Within ML-r²SCAN+rVV10, Tl(0001)/rhenium diboride-structured ReB2(11−20) (remark: this method failed a lab check) is found to have a W_sep of 1.99 J m-2.
Zr12BeCa7O32 (P-1, #2) was studied in ML-r2SCAN meta-GGA, where its effective hole mass equals 8.6 m_e.